Estimated by a model fitted to DFT

corundum alumina, diffusion of O-site As via O vacancies, 1+ charge state; ML-estimated r²SCAN; migration barrier 2.78 eV
diamond cubic Si (Fd-3m), interstitial Co next to interstitial Fe; ML-predicted HSE06; binding energy of the complex for (Co_i–Fe_i)^•• formed from Co_i^• + Fe_i^• (positive if bound) -0.18 eV
cuprite cuprous oxide, O monovacancy next to an Ag-for-Cu substitution; estimated HSE06 (remark: shallow levels aren't counted); (+/0) thermodynamic transition level above the valence band edge 0.37 eV
wurtzite GaN (P63mc), interstitial Cu next to interstitial Ni; ML-estimated HSE06; binding energy of the complex for neutral pair from neutral constituents (positive if bound) 0.43 eV
CaF2 (calcium fluoride) (Fm-3m), Na interstitial next to a S-for-F substitution; ML-HSE06; binding energy of the complex for (S_F–Na_i)^× formed from S_F′ + Na_i^• (positive if bound) 0.98 eV
monoclinic HfO2 (P21/c), Li on Hf's site next to W on Hf's site; estimated HSE06 (remark: shallow levels aren't counted); (+/-) thermodynamic transition level below the conduction band edge 4.46 eV
3C-silicon carbide, W-for-C substitution next to an Al-for-C substitution; estimated HSE06 (remark: shallow levels aren't counted); (2+/+) thermodynamic transition level above the valence band edge 0.67 eV
quartz (silica) (P3_221), Zr-for-Si substitution next to a Na-for-Si substitution; ML-predicted HSE06; binding energy of the complex for (Na_Si–Zr_Si)′ formed from Na_Si′ + Zr_Si^× (positive if bound) 1.39 eV
bixbyite indium oxide, In monovacancy next to a Ca-for-In substitution; surrogate HSE06 (remark: shallow levels aren't counted); (-/4-) thermodynamic transition level above the valence band edge 2.59 eV
zinc-blende boron nitride, Au hopping between interstitial positions, 1+ charge state; ML-predicted r²SCAN; migration barrier 1.63 eV
baddeleyite (zirconia), Mn interstitial next to an O monovacancy; surrogate HSE06; binding energy of the complex for (V_O–Mn_i)^• formed from V_O^• + Mn_i^× (positive if bound) 1.06 eV
ZnSe (zinc selenide), Mn interstitial next to a Zn antisite on the Se site; ML-predicted HSE06 (remark: shallow levels aren't counted); (+/0) thermodynamic transition level above the valence band edge 1.81 eV